Estimates, from a fitted model

Columns: ML-estimated band gap [eV]; ML-estimated formation enthalpy [eV per atom]; ML-estimated electronic dielectric constant; ML-estimated hardness [GPa]; ML-estimated mean atomic volume [Å³]
CsYZn0.92Hg0.08Se3 is 2.5 -1.62 5.1 1.80 30
Si2H8TeBr6 is 4.0 -0.41 3.26 0.80 21
CH0.08F3.92 is 12.4 -1.93 1.64 0.98 13.0
Fe0.1Zn0.9O is 3.3 -1.78 3.84 5.0 11.9
Tb0.01In1.99S3 is 2.1 -0.74 6.6 2.34 23
Ga2CuS4 is 1.6 -0.78 6.5 3.42 19.8
LaMg0.4Zn0.6PO is 1.8 -2.19 7.5 6.3 18.3
Al3.89C2.91N0.09 is 2.3 -0.33 6.9 10.3 11.4
ZnNa2O2 is 3.4 -1.64 2.93 3.12 13.5
RbPSe2 is 2.0 -0.68 4.84 0.81 31
ZnPr2O6 is 3.3 -2.68 4.70 6.7 12.9
ZnKTeF is 2.5 -1.73 4.70 1.46 23
Ag2Bi2S0.75Se2.25Cl2 is 1.2 -0.51 9.5 0.70 25
NaBa3Tl3S8 is 2.1 -1.24 5.8 1.51 28
NaZn2B3O7 is 3.6 -2.38 2.58 5.9 11.2
GaAs0.78P0.22 is 1.7 -0.44 10.4 7.1 22
B0.03Ga0.97N is 3.4 -0.73 5.1 16.7 11.3
YCu0.84Bi1.16 is 0.10 -0.67 20.9 2.96 24
K2Pd0.2Pt0.8I6 is 1.2 -0.83 5.6 0.64 38
Rb4PbI6 is 3.2 -1.37 3.46 0.360 46
Ga1.81Cu0.19S2.9 is 2.6 -0.92 5.5 3.88 21
Ti2RbLaO6 is 3.4 -3.33 4.91 6.9 12.8
Si2N1.95S0.05O is 6.2 -1.84 3.19 17.1 12.0
In0.03Ga0.97AgHg2Te4 is 0.35 -0.23 11.2 0.91 32